{"compound": "P63/mmc WSe2(0001) on P63/mmc SrAgP(0001), fit 2", "method": "ML-r2SCAN+rVV10 with HSE06 band edges", "valence offset (film less substrate) [eV]": -1.3}
{"compound": "Pt3 Se1 (112)", "space_group": "Cmcm", "method": "ML-DFT-r2SCAN", "adsorption energy of OH by r2SCAN [eV]": 0.6}